Ti4Au3TmO12 (space group Im-3)
functional: ML-r2SCAN+U
solar absorptance of an opaque sample: 77 %